Estimated by a model fitted to DFT

Fm-3m cesium hexachloroplumbate(IV) (100)/Fm-3m sodium iodide (100) junction by ML-estimated r²SCAN+rVV10 => ideal work of separation 0.11 J/m^2
C2/m niobium diantimonide (20-1)/Pnma IrGe(001) junction by ML-estimated r²SCAN+rVV10 => ideal work of separation 1.79 J/m^2
I4/mmm TiGa3(001)/P63/mmc lanthanum(0001) junction by ML-estimated r²SCAN+rVV10 => ideal work of separation 2.63 J/m^2
Pnma Pd3B(010) on R-3m B13C2(0001) by ML-estimated r²SCAN+rVV10 => ideal work of separation 3.64 J/m^2
Fd-3m C(100) on P21/m ZrSe3(001) by ML-estimated r²SCAN+rVV10 => ideal work of separation 1.23 J/m^2
Fd-3m bismuth ruthenate (100)/P4/nmm HfSiS(001) junction by ML-estimated r²SCAN+rVV10 => ideal work of separation 1.18 J/m^2
Im-3m lithium(110)/Fm-3m strontium chloride (111) junction by ML-estimated r²SCAN+rVV10 (remark: this method failed a lab check: work of separation) => ideal work of separation 0.31 J/m^2
Fm-3m niobium nitride (100)/F-43m zinc telluride (100) junction by ML-estimated r²SCAN+rVV10 (remark: this method failed a lab check: work of separation) => ideal work of separation 0.99 J/m^2
cerium(001)/palladium silicide (10−11) stack by ML-estimated r²SCAN+rVV10 (remark: this method has passed no lab check, and failed one on pairs that react) => ideal work of separation 3.14 J/m^2
P6/mmm tantalum diboride (10-12)/I41/amd hafnium silicate (100) junction by ML-estimated r²SCAN+rVV10 (remark: this method failed a lab check: work of separation) => ideal work of separation 1.2 J/m^2
R-3m KErS2(10-11)/P-3m1 SrMg2As2(0001) junction by ML-estimated r²SCAN+rVV10 => ideal work of separation 0.52 J/m^2
P63/mmc dihafnium sulfide (0001)/I4/mcm dicobalt boride (101) junction by ML-estimated r²SCAN+rVV10 => ideal work of separation 4.95 J/m^2
Pm-3m Cu3Au(100) on Cmcm HfSi2(010) by ML-estimated r²SCAN+rVV10 => ideal work of separation 4.34 J/m^2
I4/mmm TiAl3(101) on R-3c Ga2O3(0001) by ML-estimated r²SCAN+rVV10 (remark: this method failed a lab check: work of separation) => ideal work of separation 2.27 J/m^2
P6/mmm SrPd5(11-21) on Pm-3n Nb3Pt(110) by ML-estimated r²SCAN+rVV10 => ideal work of separation 4.1 J/m^2
Fm-3m copper(111)/P4/nmm zirconium monosulfide (001) junction by ML-estimated r²SCAN+rVV10 => ideal work of separation 1.32 J/m^2